# Machine-learning estimates (not first-principles results)

We ran ML-r²SCAN+rVV10 on the (012) facet of triclinic Ba5Mg6Hg4As10 (P-1, no. 2) and found that its γ_surf is 0.7 J/m^2.
When Sb(0001)/YPO4(100) is calculated with ML-r²SCAN+rVV10 with HSE06 band edges, the n-type barrier height is 3.7 eV.
When In0.1875Ga0.8125As0.75P0.25/AlGaAs (Al content 93.75%), pseudomorphic on GaP0.6875Sb0.3125(001) is calculated with ML-HSE06+SOC (remark: this method failed a lab check), the CBO (Al0.9375Ga0.0625As relative to In0.1875Ga0.8125As0.75P0.25) is 0.2 eV.
We ran ML-r²SCAN+rVV10 with HSE06 band edges on Au(111)/monolayer GeS (remark: this method failed a lab check) and found that its n-type barrier height is 1.3 eV.